# Surrogate-model predictions for known or invented materials (not first-principles results)

crystal & symmetry & case & theory & remark & result \\
\hline
Bi2O2Te & I4/mmm & Zn on Bi's site & an ML model of the study of a defect (r2SCAN, against HSE06's band edges) & further charges may be stable & energy of formation of the defect with the Fermi energy at the gap centre, in the growth limit that favours it 1.2 eV \\
CaPoO3 & Pnma & Ca vacancy, in the growth that favours it most & ML-r2SCAN with HSE06 band edges & further charges may be stable & formation energy ΔE_f with the Fermi level at the center of the bandgap 0.3 eV \\
Sr4Sb2O & I4/mmm, #139 & Si_Sb, in the growth that favours it most & ML-r2SCAN+rVV10 with HSE06 band edges & further charges may be stable & formation energy ΔE_f with the Fermi level at the center of the bandgap 0.7 eV \\
InAlSb2 & R3m & Te on In's site, in the growth that favours it most & ML-r2SCAN+rVV10 with HSE06 band edges & further charges may be stable & formation energy ΔE_f with the Fermi level at the center of the bandgap 1.8 eV \\
Sr2TiO3F2 & P4/nmm, #129 & V_O, in the growth that favours it most & ML-r2SCAN with HSE06 band edges & further charges may be stable & formation energy ΔE_f with the Fermi level at the center of the bandgap -1.0 eV \\
Sr2AlTaO6 & Fm-3m & interstitial H & an ML model of the study of a defect (r2SCAN, against HSE06's band edges) & further charges may be stable & energy of formation of the defect with the Fermi energy at the gap centre, in the growth limit that favours it 1.6 eV \\
ordered ZnSe0.5S0.5 & Cm, #8 & S_Zn, in the growth that favours it most & ML-r2SCAN with HSE06 band edges & further charges may be stable & formation energy ΔE_f with the Fermi level at the center of the bandgap 2.6 eV \\
Zn3SeS2 & Cc, #9 & In_Se, in the growth that favours it most & ML-r2SCAN+rVV10 with HSE06 band edges & further charges may be stable & formation energy ΔE_f with the Fermi level at the center of the bandgap 2.6 eV \\
Ba3InS4Br & I4/mcm, #140 & Si_In, in the growth that favours it most & ML-r2SCAN+rVV10 with HSE06 band edges & further charges may be stable & formation energy ΔE_f with the Fermi level at the center of the bandgap -0.2 eV \\
GeS2 & C2/c, #15 & F_S, in the growth that favours it most & ML-r2SCAN with HSE06 band edges & further charges may be stable & formation energy ΔE_f with the Fermi level at the center of the bandgap 1.1 eV \\
AgInP2Se6 & P-31c, #163 & H_i, in the growth that favours it most & ML-r2SCAN+rVV10 with HSE06 band edges & further charges may be stable & formation energy ΔE_f with the Fermi level at the center of the bandgap 1.3 eV \\
YSbO4 & P2_1/c, #14 & O_i, in the growth that favours it most & ML-r2SCAN with HSE06 band edges & further charges may be stable & formation energy ΔE_f with the Fermi level at the center of the bandgap 2.6 eV \\